Surrogate-model predictions

GaN, complex formed by a calcium dopant on a gallium site and a hafnium dopant on a gallium site (Ca$_\text{Ga}$–Hf$_\text{Ga}$)
functional: surrogate DFT-HSE06
remark: shallow levels aren't counted
E(+1/0) - E$_{VBM}$: 0.15 eV

ceria (CeO$_2$) [Fm$\bar{3}$m], complex formed by a boron dopant on a cerium site and a potassium dopant on a cerium site (B$_\text{Ce}$–K$_\text{Ce}$)
functional: ML-predicted DFT-HSE06
binding energy of the complex (B$_\text{Ce}^{+1}$ + K$_\text{Ce}^{+1}$ → (B$_\text{Ce}$-K$_\text{Ce}$)$^{+2}$, isolated defects minus complex): 1.47 eV

2H-WS$_2$ [P6$_3$/mmc], complex formed by a selenium dopant on a sulfur site and a missing sulfur atom (Se$_\text{S}$–V$_\text{S}$)
functional: estimated DFT-HSE06
binding energy of the complex (Se$_\text{S}^{0}$ + V$_\text{S}^{0}$ → (Se$_\text{S}$-V$_\text{S}$)$^{0}$, isolated defects minus complex): 0.02 eV

zinc-blende GaSb [F-43m], Hf on Ga's site next to Y on Ga's site
functional: ML-DFT-HSE06
binding energy of the complex (Hf$_\text{Ga}^{+1}$ + Y$_\text{Ga}^{0}$ → (Hf$_\text{Ga}$-Y$_\text{Ga}$)$^{+1}$, isolated defects minus complex): 0.02 eV

cuprite Cu$_2$O, complex formed by a sodium dopant on a copper site and an antimony dopant on a copper site (Na$_\text{Cu}$–Sb$_\text{Cu}$)
functional: ML-DFT-HSE06
binding energy of the complex (Na$_\text{Cu}^{0}$ + Sb$_\text{Cu}^{+1}$ → (Na$_\text{Cu}$-Sb$_\text{Cu}$)$^{+1}$, isolated defects minus complex): 0.2 eV

Sc$_2$O$_3$ [Ia$\bar{3}$], diffusion of the Mn$_\text{Sc}$-V$_\text{Sc}$ complex, bixbyite, q = -3
functional: estimated DFT-r2SCAN
migration barrier: 2.31 eV

rutile GeO$_2$, complex formed by a potassium dopant on a germanium site and a sodium dopant on a germanium site (K$_\text{Ge}$–Na$_\text{Ge}$)
functional: ML-predicted DFT-HSE06
binding energy of the complex (K$_\text{Ge}^{-1}$ + Na$_\text{Ge}^{-1}$ → (K$_\text{Ge}$-Na$_\text{Ge}$)$^{-2}$, isolated defects minus complex): 2.22 eV

ZnO, complex formed by copper in an interstitial position and lithium in an interstitial position (Cu$_\text{i}$–Li$_\text{i}$)
functional: estimated DFT-HSE06
remark: shallow levels aren't counted
E(+3/+2) - E$_{VBM}$: 0.38 eV